Estimated by a model fitted to DFT

ML-predicted HSE predicts that the complex formed by an interstitial Co atom and substitutional S on the O site in monoclinic HfO2 (remark: shallow levels aren't counted) has an E(+/0) - E_VBM of 4.07 eV.
surrogate r²SCAN predicts that vacancy-mediated Zr diffusion on the Si sublattice in 4H-SiC (q = -2) has a migration barrier of 3.54 eV.